## ScSe8Nb8Sb7O48 (#1), (010)-oriented surface
ML-r²SCAN results
surface energy γ: 0.45 J m⁻²

## NdSb2Al2 (P4/nmm), (101) surface
ML-r²SCAN results
surface energy γ: 0.50 J m⁻²

## Tb3Bi4 (#220), (321)-oriented surface
ML-r2SCAN+rVV10 results
surface energy γ: 0.84 J m⁻²

## Fe2MnZn (#123), (111)-oriented surface
ML-r²SCAN results
surface energy γ: 1.90 J m⁻²

## MgZnAs2 (#29), (010)-oriented surface
ML-GGA-PBEsol results
surface energy γ: 0.59 J m⁻²

## Zr5Sc13Pd19N10 (#11), (10-1)-oriented surface
ML-r²SCAN results
surface energy γ: 1.67 J m⁻²

## PdMnMg2 (#164), (0001)-oriented surface
ML-r²SCAN results
surface energy γ: 1.05 J m⁻²

## HfRu5Ga4 (#123), (001)-oriented surface
ML-r²SCAN results
surface energy γ: 2.21 J m⁻²

## Ti5ZnGa3 (#193), (0001)-oriented surface
ML-r²SCAN results
surface energy γ: 1.92 J m⁻²

## phenakite-type Be2GeO4, (12-32)-oriented surface
ML-r²SCAN results
surface energy γ: 1.40 J m⁻²

## Zr2SiN4 (#53), (120)-oriented surface
ML-r²SCAN results
surface energy γ: 1.61 J m⁻²

## ScZrPdAu (#216), (331)-oriented surface
ML-r²SCAN results
surface energy γ: 1.44 J m⁻²

## AsPS3 (P21/c), (010) surface
ML-r2SCAN+D4 results
surface energy γ: 0.14 J m⁻²

## Li2SrThF8 (#82), (211)-oriented surface
ML-r²SCAN results
surface energy γ: 0.61 J m⁻²

## U8VMo2Tc (Pmmm), (010) surface
ML-r2SCAN+rVV10 results
surface energy γ: 2.67 J m⁻²

## Rb3SbO4 (#14), (100)-oriented surface
ML-r²SCAN results
surface energy γ: 0.30 J m⁻²